Estimated by a model fitted to DFT

ML-estimated r2SCAN+rVV10 gives the Pm-3m PrHg(110)/Ibam SiS2(100) interface (remark: this method failed a lab check: work of separation) an interfacial work of separation of 0.89 J/m^2. ML-estimated r2SCAN+rVV10 predicts that Li(110) on MgCO3(10−14) (calcite structure) (remark: this method failed a lab check: a work of adhesion's change between two substrates) has an interfacial work of separation of 0.74 J/m^2. ML-estimated r2SCAN+rVV10 gives the Pm-3m ThRh3(110)/F-43m GaAs(110) interface (remark: this method failed a lab check: work of separation) an interfacial work of separation of 3.35 J/m^2. ML-estimated r2SCAN+rVV10 gives P63/mmc Os(0001) on P-6m2 WN(10-10) an interfacial work of separation of 3.15 J/m^2. ML-estimated r2SCAN+rVV10 gives the Pm-3m YPd3(100)/I41/amd Sn(101) interface an interfacial work of separation of 2.97 J/m^2. ML-estimated r2SCAN+rVV10 predicts that the P63/mcm Ta5N6(0001)/Pm-3m SrMg(111) interface has an interfacial work of separation of 2.18 J/m^2. ML-estimated r2SCAN+rVV10 gives the Im-3m W(100)/P-3m1 TiSe2(0001) interface an interfacial work of separation of 2.45 J/m^2. ML-estimated r2SCAN+rVV10 gives Pm-3m ZrIr3(111) on P4mm BaTiO3(100) (remark: this method failed a lab check: work of separation) an interfacial work of separation of 2 J/m^2. ML-estimated r2SCAN+rVV10 predicts that Fm-3m Ca(100) on P4/nmm Bi2OS2(001) (remark: this method failed a lab check: work of separation) has an interfacial work of separation of 3.51 J/m^2. ML-estimated r2SCAN+rVV10 predicts that the I4/mcm TiSb2(101)/Pm-3m TmTl(111) interface has an interfacial work of separation of 2 J/m^2. ML-estimated r2SCAN+rVV10 gives the P42/mnm MoO2(100)/Fm-3m SrO(100) interface (remark: this method failed a lab check: work of separation) an interfacial work of separation of 0.92 J/m^2. ML-estimated r2SCAN+rVV10 predicts that Pm-3m MgAu(110) on Fm-3m Pb(111) has an interfacial work of separation of 1.28 J/m^2.